crystal  space group  method  estimated onset above band gap [eV]
C10H8Ag2P2O2  Cc  ML-r2SCAN+rVV10 shifted to the HSE06 gap  0.156
V3Bi4LiO14  C2/c, monoclinic  ML-r2SCAN shifted to the HSE06 gap  0.137
vacancy-ordered double perovskite cesium hexaiodohafnate  -  ML-r2SCAN+rVV10 shifted to the HSE06 gap  0.144
FrAsCl6  C2/c, monoclinic  ML-r2SCAN+rVV10 shifted to the HSE06 gap  0.194